Approximate values: calculated results with some random noise added.

With the approximate r²SCAN+rVV10 with HSE06 band edges functional, the hole barrier from the lower sheet into the upper for the MoSSe/PdS2 vdW heterojunction (remark: this method failed a lab check: barrier for holes) works out to about -0.79 eV.
Using approximate r2SCAN meta-GGA, we find that the segregation energy (from the interior of Ge) for carbon occupying the germanium site at the interface of GaAs grown on (110)-oriented germanium (impurity sheet density 1.46×10¹⁴ cm⁻²) is about -0.18 eV.
The approximate r²SCAN+rVV10 with HSE06 band edges data give the electron barrier from the lower sheet into the upper for MgAl2S4 on ZrNCl as about 1.66 eV.
For I4/mmm In(110) on Cmc21 Ge2ON2(110) (remark: this method failed a lab check: a barrier's change between two metals on one substrate), the electron barrier expected from approximate r²SCAN+rVV10 with HSE06 band edges is about 1.18 eV.
The approximate HSE06 + SOC number for the hole barrier from the first layer into the second of Al0.0625Ga0.9375As0.5625Sb0.4375/Al0.3125Ga0.6875As0.25Sb0.75 on InP(001) is about -0.2 eV.
Property: transition level above valence band (+3/-1); system: the complex formed by an In-on-Sn substitution and a N-on-O substitution in tetragonal rutile SnO2; approximate HSE06 hybrid DFT value: about 1.42 eV.
